Estimates, from a fitted model

For each compound: ML-estimated electrical resistivity [μΩ cm]; ML-estimated room-temperature thermal conductivity [W/(m K)]; ML-estimated linear thermal expansion coefficient [10⁻⁶/K]
BaAuPd: 27, 28.6, 16.4
TlRe2O6: 150, 6.2, 5.2
Er4Pd3Co2: 51, 11.2, 13.5
Ca3Rh4Si13: 140, 9.3, 10.5
Hf9SiMo4: 100, 8.8, 7.7
LaGa4Co: 43, 15.9, 14.3
Er4AlCd: 100, 5.5, 12.5
Co2Bi7: 130, 5.4, 16.2
Pd0.04W0.96: 17, 52, 5.2
V5In4: 90, 4.31, 11.5
SrPPt2.05Pd0.95: 57, 14.2, 12.0
YMnOsP2: 130, 8.6, 10.7
Mo0.2Nb3.8Pt0.14SiSb2: 120, 6.3, 9.2
TiNbGaC: 38, 25.6, 8.4
Ce3InZr0.934N0.0235O0.0015: 180, 1.06, 11.1
Ga3P4Pd4: 64, 14.6, 13.0
As0.05MnNbP0.95: 120, 12.8, 9.8
PrFe1.88Mn0.12Ge2: 200, 6.2, 13.0
Rb24Ge136: 130, 7.3, 15.6
Lu2Sc3Ga6: 59, 15.0, 13.4
Ti2SiC: 26, 38.1, 8.8
LiTlPdGe: 39, 19.7, 21.6
BaGa9Ir2 (P6/mmm, hexagonal): 50, 16.3, 12.9
WPt2: 24, 36.6, 6.9